formula, space group, theory, remark, logarithmic derivative of the magnetic moment with respect to volume
ScV2Mn3, P1, ML-DFT-r2SCAN, -, 1.32
orthorhombic gadolinium cobalt silicide (GdCoSi2), "Pnma, No. 62", ML-DFT-r2SCAN, -, 0.20
tetragonal ZnTa3Mn4 intermetallic, "P4/mmm, No. 123", ML-DFT-r2SCAN, -, 1.70
tetragonal manganese cadmium silicide (MnCd5Si), "P4/mmm, No. 123", ML-DFT-r2SCAN, -, 0.42
SrCr(PO4)2, C2/m, ML-r2SCAN+U, -, 0.42
Mo8Co2Mg, C2/m, ML-DFT-r2SCAN, -, 2.81
hexagonal Al7Gd7InLuPt8, "P-62m, No. 189", ML-DFT-r2SCAN, -, 0.04
Co2PdSe4, Fd-3m, ML-DFT-r2SCAN, -, 5.55
Tb5Co10Ge9O48, C2/c, ML-r2SCAN+U, 4f moments left out, 0.60
GaRuTaS6, P42nm, ML-DFT-r2SCAN, -, 0.97
monoclinic Cu12Ge6O7Pt3S14, "Pm, No. 6", ML-DFT-r2SCAN, -, 0.86
orthorhombic rhodium ruthenium arsenide (RhRuAs2), "Pmn2_1, No. 31", ML-DFT-r2SCAN, -, 3.02